Estimates for ideal, clean interfaces

Q: What does ML-estimated r2SCAN+rVV10 give for Ag2SiO3 (010) grown on BP (110)?
A: The ideal work of separation is 1.75 J m⁻².

Q: What does ML-estimated r2SCAN+rVV10 give for Pm-3m Ti3AlC(100) on P42/mnm RuO2(100)?
A: The ideal work of separation is 5.39 J m⁻².

Q: What does ML-estimated r2SCAN+rVV10 give for Ir (100) grown on NdPdBi (110) (remark: this method failed a lab check: work of separation)?
A: The ideal work of separation is 3.48 J m⁻².

Q: What does ML-estimated r2SCAN+rVV10 give for hexagonal NbN (10-12) grown on Ag3Sn (001)?
A: The ideal work of separation is 2.7 J m⁻².

Task: estimate the ML-estimated r2SCAN+rVV10 result for Sc (0001) in contact with Ti-terminated Ti2SnC (0001) (remark: this method has passed no lab check, and failed one on pairs that react).
Answer: ideal work of separation 3.38 J m⁻²

Task: estimate the ML-estimated r2SCAN+rVV10 result for ScSe (100) grown on Cs (100).
Answer: ideal work of separation 0.38 J m⁻²

Q: What does ML-estimated r2SCAN+rVV10 give for Al (111) grown on bcc W (100)?
A: The ideal work of separation is 4.8 J m⁻².

Task: estimate the ML-estimated r2SCAN+rVV10 result for YGe3 (010) grown on SrPd5 (0001).
Answer: ideal work of separation 3.8 J m⁻²

Task: estimate the ML-estimated r2SCAN+rVV10 result for hexagonal MoTe2 (0001) grown on Li3Sb (111).
Answer: ideal work of separation 0.4 J m⁻²

Task: estimate the ML-estimated r2SCAN+rVV10 result for Nb (110) grown on VNi3 (101).
Answer: ideal work of separation 4.85 J m⁻²

Task: estimate the ML-estimated r2SCAN+rVV10 result for Cu2O (110) grown on ZnSnSb2 (100).
Answer: ideal work of separation 0.92 J m⁻²

Task: estimate the ML-estimated r2SCAN+rVV10 result for P-3m1 CaMg2N2(10-11) on P42/mmc PtS(001).
Answer: ideal work of separation 0.61 J m⁻²

Q: What does ML-estimated r2SCAN+rVV10 give for P63/m Nb3Se4(10-10) on Fm-3m Pt(100)?
A: The ideal work of separation is 2.54 J m⁻².

Task: estimate the ML-estimated r2SCAN+rVV10 result for Cu (111) in contact with Mo-terminated Mo2B (001) (remark: this method has passed no lab check, and failed one on pairs that react).
Answer: ideal work of separation 4.02 J m⁻²

Q: What does ML-estimated r2SCAN+rVV10 give for TaIr3 (111) grown on SrPd2 (111)?
A: The ideal work of separation is 2.99 J m⁻².

Task: estimate the ML-estimated r2SCAN+rVV10 result for TaGe2 (10-10) grown on DyCl3 (001) (remark: this method failed a lab check: work of separation).
Answer: ideal work of separation 0.82 J m⁻²